Estimated by a model fitted to DFT

{"formula": "monoclinic HfO2", "case": "F_O–Li_i complex", "xc": "estimated HSE06", "pairing energy (positive if bound) for F_O^• + Li_i^• → (F_O–Li_i)^•• [eV]": -0.19}